Estimated by a model fitted to DFT

- I4/mmm In(110) deposited on Pm-3m Ti3AlN(110): estimated r2SCAN+rVV10 work of separation 2.99 J/m2
- Pm-3m PrHg(100) deposited on Fm-3m Pt(111): estimated r2SCAN+rVV10 work of separation 4.43 J/m2